Throughout this document, values are a machine-learned model's estimates of what the named functional would produce, not calculations or measurements. Some random noise has been added.

Estimated HSE06 | the Ag_Ge-Fe_i complex in zinc blende Si0.5Ge0.5 (ordered alloy) | association energy (positive means attraction) for neutral pair from neutral constituents | 1.3 eV
With the estimated HSE06 functional, the binding energy (positive if they attract) (between neutral defects) for a defect pair of an interstitial Ta atom and a Co atom occupying a Ge lattice site in zinc blende Si0.5Ge0.5 (F-43m, alloy in an ordered configuration) works out to about 2.4 eV.
The short answer is that the estimated HSE06 cluster binding energy (isolated neutral vacancy and dopants minus the neutral cluster) for a monovacancy with two S and one Sn substituted in its first shell in diamond-cubic Ge (Fd-3m) is about 4.97 eV.
Within estimated HSE06, the neutral-state binding energy for a defect pair in ML WS$_2$ with one Zr atom adsorbed on the sheet next to one Ga atom in place of a host W atom comes to about 6.3 eV.
Using estimated r2SCAN, we find that the energy of segregation (dopant at the optimal interface site minus dopant in the semiconductor) for interstitial Ru at the AuAl$_2$/Si(100) interface (remark: an idealized interface) is -2.8 eV.
